Surrogate-model predictions

Calculations on ε-GaSe(0001) with a rhombohedral CrBr$_{3}$(0001) overlayer with ML-r²SCAN+rVV10 yield a W$_{sep}$ of 0.26 J/m2.
With ML-r²SCAN+rVV10, we obtain for tetragonal Dy$_{2}$O$_{2}$Te(101) with a hexagonal Ru(10$\bar{1}$0) overlayer (remark: this method failed a lab check: work of separation) a W$_{sep}$ of 1.81 J/m2.
Calculations on NaCl-type KI(110) with a trigonal MgBr$_{2}$(0001) overlayer with ML-r²SCAN+rVV10 yield a W$_{sep}$ of 0.15 J/m2.
With ML-r²SCAN+rVV10, we obtain for monoclinic CoGe(100) with a fcc Cu(110) overlayer a W$_{sep}$ of 3.63 J/m2.
Calculations on orthorhombic Ge$_{2}$ON$_{2}$(110) with an orthorhombic Pd$_{7}$Se$_{4}$(100) overlayer with ML-r²SCAN+rVV10 (remark: this method failed a lab check: work of separation) yield a W$_{sep}$ of 1.63 J/m2.
With ML-r²SCAN+rVV10, we obtain for orthorhombic Nb$_{2}$B$_{3}$(010) with a cubic BaMoO$_{3}$(100) overlayer a W$_{sep}$ of 3.26 J/m2.
Calculations on trigonal CaMg$_{2}$N$_{2}$(0001) with a monoclinic MoO$_{2}$(010) overlayer with ML-r²SCAN+rVV10 (remark: this method failed a lab check: work of separation) yield a W$_{sep}$ of 1.38 J/m2.
With ML-r²SCAN+rVV10, we obtain for Cu3Au(111) on Ti-ended PbTiO3(100) (tetragonal perovskite structure) (remark: this method failed a lab check: a work of adhesion's change between two substrates) a W$_{sep}$ of 0.98 J/m2.
With ML-r²SCAN+rVV10, we obtain for hexagonal CaIn$_{2}$P$_{2}$(0001) with a CuAu-I-type MnPt(001) overlayer (remark: this method failed a lab check: work of separation) a W$_{sep}$ of 2.28 J/m2.
Calculations on P6/mmm LaCu2(10-10) on Pm-3m KMgH3(110) with ML-r²SCAN+rVV10 (remark: this method failed a lab check: work of separation) yield a W$_{sep}$ of 1.1 J/m2.
Calculations on L12 Ni$_{3}$Si(110) with a hexagonal Sc$_{5}$Si$_{3}$(10$\bar{1}$0) overlayer with ML-r²SCAN+rVV10 yield a W$_{sep}$ of 4.27 J/m2.
Calculations on cubic Fe$_{3}$O$_{4}$(100) with a cubic HoTe(100) overlayer with ML-r²SCAN+rVV10 yield a W$_{sep}$ of 2.13 J/m2.
Calculations on Fm-3m Yb(111) on Fm-3m SrSe(100) with ML-r²SCAN+rVV10 (remark: this method failed a lab check: work of separation) yield a W$_{sep}$ of 0.76 J/m2.
Calculations on I4/mmm WSi2(110) on P6/mmm ScB2(10-11) with ML-r²SCAN+rVV10 yield a W$_{sep}$ of 3.51 J/m2.
With ML-r²SCAN+rVV10, we obtain for hexagonal NiSb(10$\bar{1}$0) with a cubic Fe$_{4}$N(100) overlayer a W$_{sep}$ of 2.84 J/m2.
Calculations on fcc Cu(110) with a tetragonal CuAl$_{2}$(211) overlayer with ML-r²SCAN+rVV10 yield a W$_{sep}$ of 3.04 J/m2.
With ML-r²SCAN+rVV10, we obtain for TaN(11$\bar{2}$0) [P$\bar{6}$2m] with a hexagonal Be(0001) overlayer a W$_{sep}$ of 2.47 J/m2.
With ML-r²SCAN+rVV10, we obtain for monoclinic TaS$_{3}$(10$\bar{1}$) with a tetragonal Ta$_{2}$Ni(211) overlayer a W$_{sep}$ of 2.75 J/m2.
With ML-r²SCAN+rVV10, we obtain for TiAl3-type NbGa$_{3}$(112) with a CaF2-type NiSi$_{2}$(110) overlayer a W$_{sep}$ of 2.21 J/m2.
With ML-r²SCAN+rVV10, we obtain for hexagonal Ru(10$\bar{1}$1) with a tetragonal CuAu(001) overlayer a W$_{sep}$ of 4.25 J/m2.
Calculations on hexagonal BeO(0001)A with a palmierite-type Sr$_{3}$V$_{2}$O$_{8}$(0001) overlayer with ML-r²SCAN+rVV10 yield a W$_{sep}$ of 2.25 J/m2.
With ML-r²SCAN+rVV10, we obtain for monoclinic LaNbO$_{4}$(22$\bar{1}$) with a trigonal La$_{2}$O$_{2}$S(0001) overlayer a W$_{sep}$ of 1.2 J/m2.
With ML-r²SCAN+rVV10, we obtain for trirutile ZnSb$_{2}$O$_{6}$(101) with a hexagonal Na$_{3}$Sb(10$\bar{1}$0) overlayer a W$_{sep}$ of 1.33 J/m2.
With ML-r²SCAN+rVV10, we obtain for Al$_{2}$O$_{3}$(100) (β-gallia structure) with a Mg(0001) overlayer (remark: this method failed a lab check: a work of adhesion's change between two substrates) a W$_{sep}$ of 0.33 J/m2.